{"formula": "Ca3Ir2O9", "sg": "No. 167", "xc": "ML-HSE06", "optical dielectric constant": 5.40}
{"formula": "CuMo6Te6", "sg": "C2", "case": "(310) surface", "xc": "ML-RPBE", "C adsorption energy (RPBE) [eV]": 3.45}
{"formula": "Sb", "sg": "Fm-3m", "case": "dilute P solute", "xc": "ML-r2SCAN", "solution energy relative to the elemental solute [eV]": 0.47}
{"formula": "Se11K9NO2", "sg": "No. 15", "xc": "ML-r²SCAN+rVV10", "effective mass of a hole (m*h) [m_e]": 7.1}
{"formula": "film of Ag (111) on layered boron nitride-type BN (0001)", "xc": "ML-r²SCAN+rVV10 with HSE06 band edges", "barrier height ΦBn [eV]": 2.97}
{"formula": "YMg2Pd5", "sg": "No. 139", "xc": "ML-r2SCAN", "ρ(300 K) [uOhm cm]": 8.5}
{"formula": "NiGa2Sb3", "sg": "No. 160", "xc": "ML-r²SCAN+rVV10", "predicted VBM–CBM gap [eV]": 0.00}
{"formula": "ZnBeTe2", "sg": "No. 115", "xc": "ML-r²SCAN+rVV10", "modulus of rigidity [GPa]": 32.1}
{"formula": "amorphous Si76Zr15Al9 oxynitride with 70% N", "xc": "ML-r²SCAN+rVV10", "remark": "a learned potential made the glass", "formation energy E_f [eV/atom]": -1.70}
{"formula": "BaSn2HfF8", "sg": "No. 10", "xc": "ML-r2SCAN", "average electron effective mass [m_e]": 0.81}
{"formula": "Pa(SeO4)3", "sg": "No. 176", "xc": "ML-HSE06", "predicted VBM–CBM gap [eV]": 0.48}
{"formula": "Cu3La2GaSe6", "sg": "No. 4", "case": "magnesium substituting for copper (Mg_Cu)", "xc": "an ML model of the study of a defect (r²SCAN, against HSE06's band edges)", "remark": "further charges may be stable", "formation energy of the defect with the Fermi level at mid-gap, under growth conditions that favour it [eV]": 0.80}